GaN with an a-Ta2Zr2O9 overlayer
functional: ML-r2SCAN with hybrid band edges
remark: a learned potential made the glass; this method failed a lab check
electron injection barrier: 1.32 eV

Be2GeSiP4 (space group I-4), O dopant on a P site, at the chemical potential limit most favorable to the defect
functional: ML-r2SCAN with HSE06 band edges
remark: further charges may be stable
formation energy (EF = Eg/2): 3.22 eV

PtBiTe (space group Pmn21)
functional: ML-r2SCAN meta-GGA
bulk elastic modulus: 88 GPa

ZrNiO3 (space group Pnma)
functional: ML-r2SCAN meta-GGA
κL (avg., isotopically pure, 300 K, r2SCAN-BTE): 6.1 W/m-K

Hf5MgN6 (space group C222)
functional: ML-r2SCAN meta-GGA
predicted VBM–CBM gap: 0.00 eV

Mn8AgLa7O23 (space group Amm2)
functional: ML-HSE06 hybrid DFT
predicted VBM–CBM gap: 0.00 eV

tetragonal Cr5B3 (001)/cubic CaO (100) interface
functional: ML-r2SCAN+rVV10 with HSE06 band edges
remark: this method failed a lab check
electron Schottky barrier: 1.22 eV

Mg3CdTe4 (space group P-43m), Mg migration by the interstitial mechanism, charge: 2, path: the easiest
functional: ML-r2SCAN+rVV10 on a learned potential's paths
migration energy barrier: 0.74 eV

4H-SiC with an a-Zn2Y2O5 overlayer
functional: ML-r2SCAN with hybrid band edges
remark: a learned potential made the glass; this method failed a lab check
electron injection barrier: -0.91 eV

Ta3Ti2Ge3 (space group P63/mcm), (10-10)-oriented surface
functional: ML-RPBE
energy of nitrogen adsorption with the revised Perdew–Burke–Ernzerhof (RPBE) functional: -1.98 eV

amorphous Hf26.8Ba7.7Si6.1O31.5N27.9
functional: ML-r2SCAN+rVV10
remark: a learned potential made the glass
mass density (ρ): 7.85 g/cm3

Hf3NpN6 (space group R-3)
functional: ML-r2SCAN meta-GGA
formation energy: -1.73 eV atom⁻¹

CdBaGeS4 (space group Fdd2), (010)-oriented surface
functional: ML-r2SCAN+rVV10
ionisation energy: 5.91 eV

IrPO (space group R3), temperature: 300
functional: ML-r2SCAN meta-GGA
κL (avg., isotopically pure, 300 K, r2SCAN-BTE): 52 W/m-K

Sn (100)/NaTaO3 (001) interface
functional: ML-r2SCAN+rVV10
remark: this method failed a lab check
work of separation (WoS): 0.53 J/m^2

Ga2NiHf6 (space group P-62m), neutral Ga vacancy, gallium-rich environment
functional: ML-r2SCAN meta-GGA
E_f: 3.34 eV